1. orthorhombic Ti3SiNi2 (Pmma, No. 51): ML-r2SCAN formation energy from the elements -0.5 eV per atom
2. orthorhombic ZrSnS3 (Pnma, No. 62): ML-r²SCAN+rVV10 αV/3 at room temperature 12 10⁻⁶/K
3. Zr2N2Se (P63/mmc), Fe on Zr's site: ML-r²SCAN with HSE06 band edges (remark: further charges may be stable) E(0/-) - E_VBM 0.3 eV
4. trigonal NiTe2(0001)/cubic ZnS(110) interface: ML-r²SCAN+rVV10 (remark: this method failed a lab check) work of separation per unit area 0.3 J m-2
5. Cu(001) on MgF2(100) (rutile structure): ML-r²SCAN+rVV10 with HSE06 band edges n-type barrier height 2.6 eV
6. monoclinic Al4SnSe7 (Pc, No. 7), In_Sn defect: ML-r²SCAN+rVV10 with HSE06 band edges (remark: further charges may be stable) E(+/0) - E_VBM 1.0 eV
7. PdBi2/ML α-In2Se3 (octahedral In down) junction: ML-r²SCAN+rVV10 with HSE06 band edges (remark: this method failed a lab check) n-type barrier height -0.5 eV
8. monoclinic Sr3Zr4Pd(AsO4)8 (Cm, No. 8), (20-1) surface plane: ML-r2SCAN surface energy per unit area 0.6 J m-2
9. RbH2PO4 (Fdd2), at 300 K: ML-r2SCAN lattice thermal conductivity without isotope scattering 1.2 W/m-K
10. trigonal ZrTe2(0001)/cubic KCl(100) interface, fit 2: ML-r²SCAN+rVV10 (remark: this method failed a lab check) work of separation per unit area 0.2 J m-2
11. tetragonal Sr2LaHfSc6Ga2Sn4 (P4/nmm, No. 129): ML-r2SCAN bulk modulus 56 GPa
12. WRh3 gate on a-ZrO2: ML-r2SCAN (remark: a learned potential made the glass; this method failed a lab check) effective work function 4.5 eV
13. orthorhombic Nb2IrZn (Pmmm, No. 47): ML-r2SCAN predicted band-gap energy 0.0 eV
14. crystalline Ta3TiN4 on amorphous HfO2: ML-r2SCAN (remark: a learned potential made the glass; this method failed a lab check) effective work function 4.7 eV
15. graphite/ML GaTe junction: ML-r²SCAN+rVV10 unrelaxed work of separation W_sep 0.3 J m-2
16. rhombohedral ordered Mg0.8Zn0.2S (R3m, No. 160), Si_i defect, at the allowed chemical potentials that minimize its formation energy: ML-r²SCAN with HSE06 band edges (remark: further charges may be stable) formation energy (EF = Eg/2) 3.1 eV
17. Sr0.85La0.07Y0.08O1.075 glass: ML-r²SCAN with HSE06's shift (remark: a learned potential made the glass; this method failed a lab check) predicted optical band gap Eg from the Tauc plot 3.9 eV
18. tetragonal Sc4HfAg3 (P4/mmm, No. 123): ML-r²SCAN, from the Fermi surface mean intraband plasma frequency 3.7 eV
19. C15 ZrW2(100)/tetragonal ZnSnAs2(110) interface: ML-r²SCAN+rVV10 with HSE06 band edges (remark: this method failed a lab check) n-type barrier height 0.2 eV
20. ScAm2TaO7 (Imma): ML-r2SCAN electron effective mass m* 7 mₑ
21. tetragonal ordered Mg0.5Hg0.5S (P-4m2, No. 115): ML-HSE06 predicted band-gap energy 2.1 eV
22. Mg(0001) on Sr2TiO4(001) (K2NiF4 structure): ML-r²SCAN+rVV10 with HSE06 band edges n-type barrier height 0.0 eV
23. triclinic Li20PH8N3 (P-1, No. 2), (122) surface plane, from the bulk band edges: ML-HSE06 IP 3.5 eV
24. amorphous W85Y15 oxynitride with 18% N: ML-r²SCAN+rVV10 (remark: a learned potential made the glass) Young modulus 61 GPa
25. P42/mnm TaO2(100) on Pmn21 Cu2MgSiSe4(010): ML-r²SCAN+rVV10 with HSE06 band edges (remark: this method failed a lab check) n-type barrier height 0.9 eV
26. TiCuBi16Pt2Rh10 (Amm2), (010) surface: ML-r2SCAN WF 4.3 eV
27. Te0.24Se0.76 glass: ML-r2SCAN (remark: a learned potential made the glass) dielectric constant κ (static) 15
28. Sb(0001) on top of ZrO2-ended BaZrO3(001) (cubic perovskite structure): ML-r²SCAN+rVV10 (remark: this method failed a lab check) interface separation energy 0.4 J m-2
29. Sn3GeO8 (Immm), interstitial H: an ML model of the study of a defect (r²SCAN, against HSE06's band edges, with one trapped carrier's self-interaction removed) (remark: further charges may be stable) defect formation energy E_f (EF at midgap, most favorable chemical potentials) -0.5 eV
30. Ba3CoTa2O9 (P-3m1), neutral O vacancy, O-rich: ML-r²SCAN+U formation energy E_f 6.6 eV
31. tetragonal Ca5Ge6C4 (P4/nmm, No. 129), (102) surface plane: ML-r2SCAN surface energy per unit area 0.8 J m-2
32. orthorhombic Ba2NbN3 (Pbam, No. 55), (001) surface plane: ML-r2SCAN surface energy per unit area 0.7 J m-2